Estimated by a model fitted to DFT

Task: estimate the estimated HSE06 result for a complex of a substitutional Na impurity at the Hf site and the Hf vacancy in monoclinic HfO2.
Answer: pairing energy (Na_{Hf}× + V_{Hf}× → (Na_{Hf}-V_{Hf})×, positive = bound) 1.56 eV

Task: estimate the ML-predicted HSE06 result for a complex of the Fe interstitial and the H interstitial in bixbyite In2O3 in #206.
Answer: pairing energy (neutral defects, positive = bound) 0.28 eV

Q: What does estimated HSE06 give for a complex of a substitutional Si impurity at the Ga site and the F interstitial in beta-Ga2O3 in #12?
A: The pairing energy (Si_{Ga}• + F_{i}× → (Si_{Ga}-F_{i})•, positive = bound) is -0.04 eV.

Q: What does ML-estimated HSE06 give for a complex of a substitutional Mn impurity at the Cd site and a substitutional W impurity at the Cd site in sphalerite-type CdTe?
A: The pairing energy (p-type limit, EF = Ev, positive = bound) is -0.6 eV.

Task: estimate the ML-estimated HSE06 result for a complex of substitutional Sc and the Be interstitial in cubic diamond (C).
Answer: pairing energy (Sc_{C}× + Be_{i}• → (Sc_{C}-Be_{i})•, positive = bound) 1.86 eV

Q: What does surrogate HSE06 give for a complex of a substitutional Ag impurity at the Y site and a substitutional Cl impurity at the O site in C-type Y2O3 (remark: shallow levels aren't counted)?
A: The donor level (+/0) above Ev is 1.18 eV.

Task: estimate the ML-HSE06 result for a complex of the Zr vacancy and an O self-interstitial in monoclinic HfZrO4 (hafnium zirconium oxide) in #7 (an ordered alloy).
Answer: pairing energy (neutral defects, positive = bound) 2.2 eV

Task: estimate the estimated HSE06 result for a complex of a substitutional Ge impurity at the Ga site and the Na interstitial in wurtzite GaN.
Answer: pairing energy (neutral defects, positive = bound) -0.36 eV